- bcc Ta (100) contact on tetragonal CdZnTe2 (100) [zincblende (110)]: ML-r2SCAN+rVV10 with HSE06 band edges (remark: this method failed a lab check) electron barrier 0.43 eV
- Rb2FeS2 (Ibam): ML-r2SCAN+rVV10 and HSE06 electronic permittivity 3.82
- Pb(001) on Li-ended LiAlO2(101) (γ-LiAlO2 structure): ML-r2SCAN+rVV10 with HSE06 band edges electron barrier 2.93 eV
- tetragonal AlFe8(110) (I4/mmm): ML-RPBE adsorption energy of O by RPBE -0.81 eV
- Sn3GeSe4 (P-31m), (10-11) surface: an ML model of the study of adsorption in HSE06 (starting from r2SCAN+rVV10's structures) adsorption energy of O by HSE06 1.33 eV
- melilite-type Sr2CoGe2O7: ML-r2SCAN+U and HSE06 static dielectric constant 9.4
- orthorhombic SrSF(130) (Cmce): ML-r2SCAN meta-GGA ionization potential 3.97 eV
- orthorhombic CsDyCdTe3 (Cmcm): ML-r2SCAN+rVV10 (remark: 4f levels left out) predicted band gap 1.87 eV